Predictions of a model fitted to DFT for materials that may not exist (not calculations).

* ordered Mg₀.₅Cd₀.₅Se (Pmc2₁, #26), Seᵢ diffusion, path: the easiest: ML-r²SCAN+rVV10 on a learned potential's paths migration energy 0.39 eV
* Sr₂VO₄Cl (Pbcm, #57), migration of the O vacancy, ion charge: -2, path: the easiest: ML-r²SCAN on a learned potential's paths migration energy 0.53 eV
* Ra₂NiWO₆ (Fm3̄m, #225), Raᵢ diffusion, ion charge: 1, path: the easiest: ML-r²SCAN on a learned potential's paths migration energy 0.97 eV
* Y₄Se₃ (Cmmm, #65), Seᵢ diffusion, path: the easiest: ML-r²SCAN on a learned potential's paths migration energy 1.10 eV
* SrSb₂Te₄ (P3₁21, #152), migration of the Te vacancy, ion charge: -2, path: the easiest: ML-HSE06 on a learned potential's paths migration energy 0.76 eV
* Cd₇SrTi₈O₂₄ (I4mm, #107), migration of the O vacancy, ion charge: -2, path: the easiest: ML-HSE06 on a learned potential's paths migration energy 0.64 eV
* La₃SbO₃ (C2/m, #12), migration of the La vacancy, ion charge: 2, path: the easiest: ML-HSE06 on a learned potential's paths migration energy 1.54 eV
* RbRhSe₂ (R3̄m, #166), Rhᵢ diffusion, ion charge: 1, path: the easiest: ML-r²SCAN on a learned potential's paths migration energy 0.93 eV
* Ta₂O₅ (C2/c, #15), migration of the O vacancy, ion charge: -2, path: the easiest: ML-r²SCAN on a learned potential's paths migration energy 1.32 eV
* Sc₁₂Ge₃Pd₅C₉ (R3m, #160), Pdᵢ diffusion, path: the easiest: ML-r²SCAN on a learned potential's paths migration energy 0.71 eV
* NaLa₂S₃ (P3̄m1, #164), migration of the Na vacancy, ion charge: 3, path: the easiest: ML-HSE06 on a learned potential's paths migration energy 1.01 eV
* Y₂ZnNiSe₅ (Cmc2₁, #36), Yᵢ diffusion, ion charge: 3, path: the easiest: ML-HSE06 on a learned potential's paths migration energy 1.40 eV